Estimates, from a fitted model

For each compound: ML-estimated C_11 [GPa]; ML-estimated room-temperature thermal conductivity [W/(cm K)]
Rb6As25 32 0.010
EuTi$_{0.92}$Nb$_{0.08}$O$_3$ 310 0.033
CsNb$_3$O$_{12}$Zr$_2$ [R$\bar{3}$c] 170 0.019
LiCdF3 130 0.026
Mg2Si0.08Ge0.92 120 0.044
DyFe4Cr2Si6 350 0.047
Ni$_{3.04}$Al$_{0.88}$B$_{0.012}$Ta$_{0.068}$ 240 0.22
GaP$_{0.4}$Nb$_{0.6}$O$_4$ 180 0.023
Mn1.701Mg0.729Fe0.47Ca0.12Al1.98Ge3O12 270 0.033
RbY$_6$ClO$_{12}$ 190 0.026
RbMnI$_3$ 24 0.0059
Ge7Mo3 300 0.09
HBrO3 40 0.015
K$_5$Fe$_2$Cl$_{11}$ 29 0.015
K$_{0.75}$Na$_{0.25}$CaF$_3$ 100 0.025
Hf$_{0.5}$Ti$_{0.5}$N 557 0.43
Y$_{0.75}$Ti$_{0.25}$C$_{0.91}$ 250 0.10
Yb$_3$TeS$_3$ 110 0.014
Cu$_{0.99}$Au$_{0.01}$ 170 3.7
Ca$_2$H$_3$N$_{0.5}$Br$_{0.5}$O$_6$ [P$\bar{6}$2m] 76 0.015
Na$_2$PtBr$_6$ 23 0.0078
CrNiO 240 0.076
ZrS2Cl12 [R-3c] 15 0.010
SmGa$_2$Zn$_3$P$_5$ 140 0.027
CaAl$_3$ 110 0.50
Tl$_6$Co$_2$HCl$_{11}$ 30 0.0045
ErMn2B2C 340 0.11
CsLiTeO$_4$ 62 0.017
NbW 370 1.3
Mn2.43Fe0.47Ca0.12Sc1.782Sm0.198Si3S12 90 0.014
IO(AsO$_4$) 110 0.026
F$_2$ 6.3 0.023